Surrogate-model predictions

Q: What does ML-predicted HSE06 give for Br on O's site next to C on O's site in monoclinic HfO2 (P21/c) (remark: shallow levels aren't counted)?
A: The ε(+7/+5) measured down from the conduction band edge is 3.84 eV.

Task: estimate the estimated HSE06 result for Ga in place of one Mo atom beside B on the Mo site in 2H-MoS2 (P63/mmc) (remark: shallow levels aren't counted).
Answer: -3/-4 level below the conduction band minimum 0.03 eV

Q: What does ML-predicted HSE06 give for a vacant oxygen site paired with an extra, interstitial iron atom in monoclinic ZrO2 (remark: shallow levels aren't counted)?
A: The depth of the +3/+2 level below the CBM is 2.25 eV.

Q: What does estimated HSE06 give for the Na_In substitutional defect as a nearest neighbour of one K atom in place of a host In atom in bixbyite In2O3 (Ia-3) (remark: shallow levels aren't counted)?
A: The -3/-4 level below the conduction band minimum is 0.29 eV.

Task: estimate the ML-HSE06 result for F on the O site next to substitutional Te on the N sublattice in orthorhombic Si2N2O (remark: shallow levels aren't counted).
Answer: +2/0 level below the conduction band minimum 3.68 eV

Q: What does ML-HSE06 give for interstitial Li with one C atom in an interstitial position as its nearest neighbour in diamond (remark: shallow levels aren't counted)?
A: The transition level below conduction band (+1/0) is 3.15 eV.

Task: estimate the ML-predicted HSE06 result for a complex of Na substituting for Zr and Mn at a site normally held by Zr at nearest-neighbour separation in Hf0.5Zr0.5O2 in hafnia's polar orthorhombic form, with Hf and Zr in alternate (001) planes (remark: shallow levels aren't counted).
Answer: depth of the +2/+1 level below the CBM 5.01 eV

Q: What does estimated HSE06 give for the N_O-Sr_Y complex in bixbyite Y2O3 (remark: shallow levels aren't counted)?
A: The distance of the +1/-1 level below the conduction band is 3.46 eV.

Task: estimate the ML-estimated HSE06 result for the Sc_B-Ti_B pair in bulk hexagonal BN (remark: shallow levels aren't counted).
Answer: transition level below conduction band (-1/-2) 0.01 eV